Neural-network predictions (not first-principles results).

Calculations on LaBi2Cu2O4S2 (I4/mmm) with ML-r2SCAN+rVV10 yield a free-carrier plasma frequency of 1.6 eV. Calculations on melt-quenched amorphous Bi0.68Al0.17Nb0.08Ti0.07O1.615 with ML-r2SCAN (remark: a learned potential made the glass) yield a total dielectric constant (electronic + ionic) of 24. With ML-r2SCAN, we obtain for calcium tellurate (CaTeO4) (P21/c, no. 14) an electron effective mass m* of 0.5 m0. Calculations on RbKRuO4 (F-43m, no. 216) (temperature: 300) with ML-r2SCAN yield a Tr(κL)/3 of the isotopically pure material at room temperature (BTE, r2SCAN functional) of 0.7 W m⁻¹ K⁻¹. Calculations on the Fe(110)–diamond-type C(001) interface with ML-r2SCAN+rVV10 with HSE06 band edges yield an Ec − EF at the interface of 4.2 eV. Calculations on melt-quenched amorphous SiLaScOxNy (Si:La:Sc = 46:37:17, O:N = 83:17) with an ML model of a learned potential yield a mass density ρm of 4.4 g/cm3. Calculations on ZnGeN2(010) on ZrGe2(010) with ML-r2SCAN+rVV10 (remark: this method failed a lab check) yield an ideal work of separation (W_sep) of 3.0 J m-2. Calculations on a S vacancy (V(S)) in Li3NbTe2S2 (Cmm2, no. 35) with ML-r2SCAN with HSE06 band edges (remark: further charges may be stable) yield a (-1/0) thermodynamic transition level above the valence band edge of 2.5 eV.